Output of a DFT surrogate for real and hypothetical materials (not calculations):

[ML-r2SCAN+U] (001)-oriented CaCu4O5 surface (I4/m): ionization energy = 3.24 eV
[ML-DFT (r2SCAN)] (211)-oriented Fe2ZnGe2 surface (Pmma): surface energy = 1.35 J/m2
[ML-r2SCAN+rVV10 with HSE06 band edges] monoclinic BiVO4(010)/trigonal HfS2(0001) interface: valence offset (film less substrate) = -1.06 eV
[ML-DFT (r2SCAN)] NbTcGa2Be8 (P312): shear modulus = 129 GPa
[ML-hybrid DFT (HSE06)] In2SiS4 (C2/m): electronic permittivity = 9.2
[ML-HSE06+SOC] AlAs–GaSb0.1875As0.8125 heterointerface, strained to In0.6875Al0.3125P (001) (remark: this method failed a lab check): electron barrier from the first layer into the second = -0.21 eV
[ML-r2SCAN+rVV10] Td-WTe2/single-layer HfS2 junction: unrelaxed work of separation = 0.25 J/m²
[ML-DFT (r2SCAN)] Sr2Ni5Cu5 (Pmmm): energy of formation = -0.01 eV/atom
[ML-DFT (r2SCAN)] (110)-oriented YNiZn2 surface (Cmcm): surface energy = 1.34 J/m2
[ML-r2SCAN+U+rVV10] (0001)-oriented Li2MoBr6 surface (R-3): ionization energy = 6.95 eV
[ML-DFT (r2SCAN)] Sr6BiAl(BS3)6 (R-3), neutral missing Bi atom (v_Bi), Bi-rich: defect formation energy = 3.89 eV
[ML-DFT (r2SCAN)] Mg3In2P4 (Pnnm) (remark: without LO-TO splitting): top optical phonon = 366 cm-1
[ML-DFT (r2SCAN)] BaZnSn2F8 (P-1): bulk modulus = 30.9 GPa
[ML-HSE06 on a learned potential's paths] ScNb4In3O16 (P-1), migration of the Sc vacancy, ion charge: 3, path: the easiest: migration barrier = 2.67 eV
[ML-HSE06+SOC] Ga0.875In0.125As–In0.6875Ga0.3125As0.5P0.5 heterointerface, strained to Si0.3125Ge0.6875 (001) (remark: this method failed a lab check): electron barrier from the first layer into the second = -0.12 eV
[ML-r2SCAN+rVV10 with HSE06 band edges] rhombohedral CdCN2(01-12)/cubic KMnF3(110) interface, coincidence cell 2: valence offset (film less substrate) = 0.60 eV